Estimated by a model fitted to DFT

P63/mmc Ti2GaN(0001) on P4/mmm Ba2Nb5O9(001); ML-estimated r²SCAN+rVV10; work of separation 2.5 J/m²
tetragonal Nb5Se4(110)/tetragonal YSi2(001) interface; ML-estimated r²SCAN+rVV10; work of separation 1.1 J/m²
P4/nmm AgLaOS(001) on Fm-3m BaO(100); ML-estimated r²SCAN+rVV10; work of separation 1.5 J/m²
fluorite-type PrH2(110)/rhombohedral LiPb(11-20) interface; ML-estimated r²SCAN+rVV10; work of separation 0.9 J/m²
cubic ZrC(100)/monoclinic LaNbO4(010) interface; ML-estimated r²SCAN+rVV10 (remark: this method failed a lab check: work of separation); work of separation 0.8 J/m²
monoclinic HfO2(10-1)/tetragonal BaO2(110) interface; ML-estimated r²SCAN+rVV10; work of separation 1.2 J/m²
cubic LiCl(100)/rhombohedral Ga2O3(01-12) interface; ML-estimated r²SCAN+rVV10; work of separation 1.2 J/m²
hexagonal Zr5Al3C(10-10)/hexagonal Hf(10-11) interface; ML-estimated r²SCAN+rVV10; work of separation 3.4 J/m²
hexagonal VB2(10-11)/cubic LaSn3(111) interface; ML-estimated r²SCAN+rVV10; work of separation 1.8 J/m²
CuPd(110) coating on BaO-terminated cubic perovskite-structured BaTiO3(001); ML-estimated r²SCAN+rVV10 (remark: this method failed a lab check: a work of adhesion's change between two substrates); work of separation 0.9 J/m²
cubic LaSn3(100)/α2-Ti3Al(10-10) interface; ML-estimated r²SCAN+rVV10; work of separation 2.7 J/m²
L21 Co2MnAl(111)/cubic NiAl(110) interface; ML-estimated r²SCAN+rVV10; work of separation 3.7 J/m²
tetragonal Ti3Ge(101)/WC-type MoP(0001) interface; ML-estimated r²SCAN+rVV10; work of separation 4.4 J/m²
orthorhombic ScGe(010)/fluorite CaF2(111) interface; ML-estimated r²SCAN+rVV10 (remark: this method failed a lab check: work of separation); work of separation 0.6 J/m²
cubic YB6(110)/monoclinic ZnWO4(110) interface; ML-estimated r²SCAN+rVV10 (remark: this method failed a lab check: work of separation); work of separation 1.9 J/m²
bcc Ra(110)/cementite-type Cr3C(010) interface; ML-estimated r²SCAN+rVV10; work of separation 1.7 J/m²